Tc2CoRu (Pmmn), (100) surface | ML-r2SCAN | work function: 4.83 eV
Zr2Nb2C3 (C2/m, #12), (001) surface | ML-r2SCAN | work function: 3.59 eV